Within ML-r2SCAN with HSE06 band edges, MgIr2 deposited on Ge(110) (remark: this method failed a lab check) is found to have an electron injection barrier of 0.56 eV.
Within ML-r2SCAN meta-GGA, the crystalline NbN/HfSiO4 interface (remark: a learned potential made the glass; this method failed a lab check) is found to have an effective work function of 3.91 eV.
Within ML-r2SCAN meta-GGA, the (21-31) facet of Ni3O6Te [No. 148] is found to have an ionisation energy of 5.65 eV.
BaCa11N6 [P4/mbm] was studied in ML-r2SCAN meta-GGA, where its Drude plasma energy ħΩ_p equals 1.68 eV.
A single V ↔ Ta site swap in Li4O12TaV3 [No. 146] (charge: 0) was studied in ML-r2SCAN meta-GGA, where its site-exchange energy for two neighboring atoms equals 0.48 eV.
Co8Pd23Sn [No. 123] was studied in ML-r2SCAN meta-GGA, where its predicted band gap equals 0.00 eV.
the MgAl2O4(001)–In(101) interface was studied in ML-r2SCAN+rVV10 with HSE06 band edges, where its electron injection barrier equals 2.96 eV.
O2SrZn [No. 152] was studied in ML-r2SCAN meta-GGA, where its ε_inf equals 3.62.
Within ML-r2SCAN meta-GGA, LaLiSe2 [No. 12] is found to have a r2SCAN-calculated ε_inf of 5.92.
Within ML-r2SCAN+rVV10, Cu(111) on MgO(110) (rock salt structure) (remark: this method failed a lab check) is found to have a separation work of 1.75 J/m^2.
ZnPt(CN)4 [P42/mcm] was studied in ML-HSE06 hybrid DFT, where its predicted band gap equals 5.76 eV.
Within ML-r2SCAN meta-GGA, a-Si0.9Al0.1O1.165N0.523 (remark: a learned potential made the glass) is found to have a per-atom formation energy of -2.25 eV atom⁻¹.